Q: What does ML-DFT-r2SCAN give for the (0001) surface of Yb5CuSn3 (P63/mcm)?
A: The adsorption energy of Cl by r2SCAN is -3.15 eV.

Task: estimate the ML-RPBE result for a (21-1)-oriented K2NaTlO3 surface (P2_1/c).
Answer: adsorption energy of OH by RPBE 0.67 eV

Task: estimate the ML-RPBE result for a (100)-oriented Ca2CuIn3 surface (Pmm2).
Answer: adsorption energy of O by RPBE -1.43 eV

Q: What does ML-DFT-r2SCAN give for a (201)-oriented Er2Ni2Sn surface (P4/mbm)?
A: The adsorption energy of H2O by r2SCAN is -0.86 eV.

Q: What does ML-BEEF-vdW, on RPBE's structures give for a (112)-oriented ZrGa2Si surface (I-4m2)?
A: The adsorption energy of OH by BEEF-vdW is -1.08 eV.

Q: What does ML-DFT-r2SCAN give for a (10-10)-oriented Fr2AlZn surface (P6_3/mmc)?
A: The adsorption energy of CO by r2SCAN is -0.78 eV.

Q: What does ML-DFT-r2SCAN give for the (151) surface of Th3GeSi4 (Amm2)?
A: The adsorption energy of O by r2SCAN is -2.20 eV.

Q: What does ML-RPBE give for a (10-14)-oriented Sc7Mn9C16 surface (R-3m)?
A: The adsorption energy of H by RPBE is -0.80 eV.

Task: estimate the ML-DFT-r2SCAN result for a (211)-oriented LiPd3O4 surface (Pm-3n).
Answer: adsorption energy of H by r2SCAN -1.44 eV

Task: estimate the ML model of the study of adsorption in HSE06+D4 (starting from r²SCAN's structures) result for a (001)-oriented Na2Tl2B10O17 surface (C2/c).
Answer: adsorption energy of OH by HSE06+D4 2.16 eV

Task: estimate the ML model of the study of adsorption in HSE06+D4 (starting from r²SCAN+rVV10's structures) result for a (010)-oriented In2TiS5 surface (C2/m).
Answer: adsorption energy of CO by HSE06+D4 -0.63 eV

Q: What does ML-RPBE give for the (110) surface of Ti5As4 (I4/m)?
A: The adsorption energy of O by RPBE is -1.06 eV.

Task: estimate the ML-RPBE result for a (001)-oriented TiSi surface (Pnma).
Answer: adsorption energy of H by RPBE -0.06 eV

Q: What does ML-DFT-r2SCAN give for a (11-1)-oriented HoMg2Bi9Pd6 surface (C2)?
A: The adsorption energy of O by r2SCAN is -0.36 eV.

Task: estimate the ML-RPBE result for a (01-13)-oriented Mg3Zr6Ag4Sn2Au3 surface (P3m1).
Answer: adsorption energy of C by RPBE 1.52 eV

Q: What does an ML model of the study of adsorption in HSE06 (starting from r²SCAN's structures) give for a (011)-oriented LaScTi3 surface (Pm)?
A: The adsorption energy of C by HSE06 is 0.45 eV.